# Predictions of a model fitted to DFT for real and hypothetical materials (not calculations)

- Cd17YSr2Rb2Si9 [I4mm]: ML-r²SCAN rms Fermi velocity ⟨v_F²⟩^(1/2) 5.90 ×10⁵ m/s
- Nb3Y2 [I4/mmm]: ML-r²SCAN σ_abs/V for a small spherical nanoparticle in water at λ = 400–700 nm 15.1 μm²/μm³
- Sr4Mg2Zn2Te3Cl10 [P21/c]: ML-r²SCAN Ranganathan–Ostoja-Starzewski anisotropy index 0.48
- Hg2SiO4 [Fddd]: ML-r²SCAN highest polar longitudinal optical phonon frequency 1008 cm^-1
- YSeO3Cl [Pnma]: ML-r2SCAN shifted to the HSE06 gap refractive index for 589 nm light polarised parallel to the c-axis 1.80
- FrHTe2O6F2 [C2/c]: ML-r²SCAN E(VB) − E(VB−1) 0.015 eV
- lanthanum borate [P21/m], substitutional nitrogen on the oxygen site: ML-DD-RSH-CAM (remark: further charges may be stable) (+1/0) CTL below the CBM 5.78 eV
- Rb3Y2(NH2)9 [R-3c]: ML-r²SCAN Eg (r2SCAN, no SOC) 3.23 eV
- SnCdTe4 [I4/m]: ML-r2SCAN+rVV10 magnetization M 0.000 μB/atom
- Y6TeO12 [R-3]: ML-r²SCAN stiffness matrix element C33 266 GPa
- Ca2AgScS4 [P2/m]: ML-r2SCAN shifted to the HSE06 gap photovoltaic efficiency limit of a 0.5 μm film from direct optical transitions 7.7 %
- Zn2GaSiPt2 [Cm]: ML-r²SCAN average sound velocity 2.16 km/s
- BaFeSi2Pd6Rh2 [P-3m1]: ML-r²SCAN lightness (L*) 80.0
- GaFe5P [P4/mmm]: ML-r²SCAN ρλ along the most favorable axis 14.7 ×10⁻¹⁶ Ω m²
- Ba2MnGaS5 [Cmc21]: ML-r2SCAN+rVV10 shear wave velocity 2.19 km/s
- HfAl2Te5 [I41/amd]: ML-r2SCAN+rVV10 D_calc 5.72 g/cm^3
- β-Ga2O3 (-201) covered by CaAu5: ML-r2SCAN with HSE06 band edges (remark: this method failed a lab check) p-type Schottky barrier 4.11 eV
- Ba3As4 [Fdd2], substitutional silicon on the arsenic site: ML-HSE06 (remark: further charges may be stable) (+1/0) CTL below the CBM 0.79 eV
- Nb2O5 [C2/c], interstitial Ra, in the growth that favours it most: ML-r2SCAN with HSE06 band edges (remark: further charges may be stable) energy of formation for net charge +1 with the electron chemical potential at the VBM 1.99 eV
- zinc iodate [P21], at 300 K: ML-r²SCAN volumetric heat capacity at constant volume 2.21 MJ/(m³ K)
- a-Si36.1Nb3.1O22.5N38.3: ML-r2SCAN with HSE06's shift (remark: a learned potential made the glass; this method failed a lab check) refractive index at a wavelength of 633 nm 1.942
- Al7GaP16 [Pmn21]: ML-r2SCAN + SOC r2SCAN band gap with spin-orbit coupling 1.42 eV
- SrSn2P2 [R-3m]: ML-r2SCAN+rVV10 stiffness matrix element C13 29 GPa
- PbZnF6 [P312]: ML-r2SCAN shifted to the HSE06 gap RI at 589 nm (polarization ⊥ c) 1.61